Surrogate-model predictions for materials that may not exist.

ML-r²SCAN+rVV10 with HSE06 band edges run on orthorhombic Bi₂GeO₅(100)/tetragonal BiOCl(001) heterointerface finished: valence band offset E_v(Bi₂GeO₅) − E_v(BiOCl) = 0.3 eV
ML-r²SCAN+rVV10 with HSE06 band edges run on cubic RbAu(100)/trigonal SiO₂(101̄1) heterointerface, coincidence cell 2 finished: valence band offset E_v(RbAu) − E_v(SiO₂) = 4.9 eV
ML-r²SCAN+rVV10 with HSE06 band edges run on GaSe(0001) (P6₃/mmc)/rhombohedral InSe(0001) heterointerface finished: valence band offset E_v(GaSe) − E_v(InSe) = 0.2 eV
ML-r²SCAN+rVV10 with HSE06 band edges run on tetragonal La₂Pd₂O₅(110)/cubic PtP₂(110) heterointerface, coincidence cell 4 finished: valence band offset E_v(La₂Pd₂O₅) − E_v(PtP₂) = -0.9 eV